Estimated by a model fitted to DFT

formula, method, remark, W_sep [J/m²]
film of TiSi₂(111) [Fddd] on monoclinic ZrSe₃(101), estimated r2SCAN+rVV10, this method failed a lab check: work of separation, 0.86
Ir(001) on Li2O(110) (antifluorite structure), estimated r2SCAN+rVV10, this method failed a lab check: a work of adhesion's change between two substrates, 1.72